Machine-learning estimates, not calculations

With estimated r²SCAN+rVV10, we obtain for PdSi (011) covered by CoPt (100) a work per unit area to separate the interface into two free surfaces of 3.47 J m⁻².

With estimated r²SCAN+rVV10, we obtain for MgB4 (100) covered by SnSb2Te4 (0001) a work per unit area to separate the interface into two free surfaces of 0.52 J m⁻².

Calculations on AgInSe2 (101) covered by HgCdTe2 (100) [zincblende (110)] with estimated r²SCAN+rVV10 yield a work per unit area to separate the interface into two free surfaces of 0.53 J m⁻².

Calculations on NaBr (100) covered by Ti3AlN (100) with estimated r²SCAN+rVV10 (remark: this method failed a lab check: work of separation) yield a work per unit area to separate the interface into two free surfaces of 0.74 J m⁻².

Calculations on the LaInO3 (010)/Ir (111) interface with estimated r²SCAN+rVV10 (remark: this method failed a lab check: a work of adhesion's change between two substrates) yield a reversible work per unit area to separate the interface into two free surfaces of 1.99 J m⁻².

Calculations on the KMgF3 (110)/CuPd (110) interface with estimated r²SCAN+rVV10 (remark: this method failed a lab check: a work of adhesion's change between two substrates) yield a reversible work per unit area to separate the interface into two free surfaces of 0.53 J m⁻².

Calculations on LiAlGe (110) covered by cubic ZnS (110) with estimated r²SCAN+rVV10 yield a work per unit area to separate the interface into two free surfaces of 0.68 J m⁻².

Calculations on SrTe (100) covered by cubic NbN (100) with estimated r²SCAN+rVV10 (remark: this method failed a lab check: work of separation) yield a work per unit area to separate the interface into two free surfaces of 0.67 J m⁻².

Calculations on P-3m1 PdTe2(0001) on P6/mmm TaB2(0001) with estimated r²SCAN+rVV10 yield a work per unit area to separate the interface into two free surfaces of 2.6 J m⁻².

Calculations on cubic CdSe (110) covered by FeRh (100) with estimated r²SCAN+rVV10 (remark: this method failed a lab check: work of separation) yield a work per unit area to separate the interface into two free surfaces of 1.75 J m⁻².

With estimated r²SCAN+rVV10, we obtain for RhF3 (01-12) covered by Pd3S (001) (remark: this method failed a lab check: work of separation) a work per unit area to separate the interface into two free surfaces of 1.41 J m⁻².

With estimated r²SCAN+rVV10, we obtain for TbZn (111) covered by GdSb (100) a work per unit area to separate the interface into two free surfaces of 2.07 J m⁻².

With estimated r²SCAN+rVV10, we obtain for V (110) covered by Ti2C (110) a work per unit area to separate the interface into two free surfaces of 4.76 J m⁻².

With estimated r²SCAN+rVV10, we obtain for Cr (111) covered by YZn (100) a work per unit area to separate the interface into two free surfaces of 3.25 J m⁻².

With estimated r²SCAN+rVV10, we obtain for Li (100) covered by ZrN (100) a work per unit area to separate the interface into two free surfaces of 1.53 J m⁻².

With estimated r²SCAN+rVV10, we obtain for Pt3Te4 (0001) covered by YPt2 (111) a work per unit area to separate the interface into two free surfaces of 1.77 J m⁻².

With estimated r²SCAN+rVV10, we obtain for ZrB12 (111) covered by Ir3Si (101) a work per unit area to separate the interface into two free surfaces of 5.34 J m⁻².

With estimated r²SCAN+rVV10, we obtain for SrSe (100) covered by BaHCl (001) a work per unit area to separate the interface into two free surfaces of 0.72 J m⁻².

With estimated r²SCAN+rVV10, we obtain for YGa2 (10-11) covered by PdSi (011) a work per unit area to separate the interface into two free surfaces of 2.11 J m⁻².

With estimated r²SCAN+rVV10, we obtain for LaCu2 (10-10) covered by Sm (0001) a work per unit area to separate the interface into two free surfaces of 2.55 J m⁻².

Calculations on Ti8C5 (0001) covered by LaRu2 (111) with estimated r²SCAN+rVV10 yield a work per unit area to separate the interface into two free surfaces of 3.27 J m⁻².

With estimated r²SCAN+rVV10, we obtain for AlPO4 (10-10) covered by rhombohedral Ga2O3 (01-12) a work per unit area to separate the interface into two free surfaces of 1.29 J m⁻².

With estimated r²SCAN+rVV10, we obtain for Fd-3m ScNi2(100) on I-4 Cu2ZnSnS4(100) (remark: this method failed a lab check: work of separation) a work per unit area to separate the interface into two free surfaces of 3.28 J m⁻².

With estimated r²SCAN+rVV10, we obtain for HfRu (100) covered by ThRh3 (100) a work per unit area to separate the interface into two free surfaces of 6.03 J m⁻².